Estimates from a network trained on simulations for known or invented materials (not first-principles results)

compound & symmetry & case & method & remark & result \\
\hline
dysprosium niobate & I4$_1$/a, no. 88 & interstitial N & an ML model of the study of a defect (r²SCAN, against HSE06's band edges) & further charges may be stable & defect formation energy at mid-gap under the most favorable growth conditions 5.31 eV \\
CoSi$_2$(111)/BiOBr monolayer & - & - & ML-r²SCAN+rVV10 & - & unrelaxed W$_{sep}$ 0.28 J m-2 \\
Sr2ZrGeS5 & No. 36 & - & ML-r²SCANh & - & E$_f$ -1.79 eV per atom \\
Os$_3$Ir/Al$_2$O$_3$ interface, with 7 O/nm² at the interface & - & - & ML-r²SCAN & a learned potential made the glass; this method failed a lab check & metal gate effective work function 6.09 eV \\